Machine-learning estimates, not calculations

Q: What does ML-predicted r2SCAN+rVV10 give for HoTl(110) on a ZnO(11-20) substrate (remark: this method failed a lab check: work of separation)?
A: The work of separation is 2.2 J/m^2.

Q: What does ML-predicted r2SCAN+rVV10 give for ZrMo2O8(001) on a BaO(100) substrate?
A: The work of separation is 0.6 J/m^2.

Task: estimate the ML-predicted r2SCAN+rVV10 result for Os(10-11) on a rhombohedral Al2O3(0001) substrate (remark: this method failed a lab check: work of separation).
Answer: work of separation 1.6 J/m^2

Q: What does ML-predicted r2SCAN+rVV10 give for Pm-3m HoRh(110) on Pa-3 MgSe2(110) (remark: this method failed a lab check: work of separation)?
A: The work of separation is 2.5 J/m^2.

Task: estimate the ML-predicted r2SCAN+rVV10 result for Cmcm TiSi2(010) on Pm-3m VTc(111).
Answer: work of separation 5.3 J/m^2

Q: What does ML-predicted r2SCAN+rVV10 give for α-W(110) on a ZnAs2(100) substrate (remark: this method failed a lab check: work of separation)?
A: The work of separation is 2.1 J/m^2.

Q: What does ML-predicted r2SCAN+rVV10 give for Al(100) on a Sr3SnO(110) substrate?
A: The work of separation is 1 J/m^2.

Task: estimate the ML-predicted r2SCAN+rVV10 result for R-3m RbSmO2(0001) on R-3m KLuS2(0001).
Answer: work of separation 0.7 J/m^2